Estimates, from a fitted model

For each compound: ML-estimated forbidden gap [eV]; ML-estimated coefficient of thermal expansion [10⁻⁶/K]; ML-estimated θ_D [kelvin]; ML-estimated heat conductivity [W/(m K)]; ML-estimated volume per atom [Å³]
K₀.₁₇Tl₀.₈₃HoS₂ 2.14 14.8 212 1.1 25.8
KIn1.59Mo0.41O6 3.27 17.7 320 1.6 15.19
CsTbCdSe₂.₄S₀.₆ 2.57 18.6 171 0.77 30.5
monoclinic Li₁.₉Na₀.₁IrO₃ (#12) 0.33 17.3 407 3.7 9.25
ZnS₀.₁O₀.₉ 2.93 5.6 410 11 12.78
Bi1 O8 Sb1 Se2 3.49 15.6 274 1.4 14.50
TlTa0.75Nb0.25S3 0.91 15.1 186 0.68 23.4
Cs3 Mo3 O13 P1 3.12 24.2 232 1.2 17.96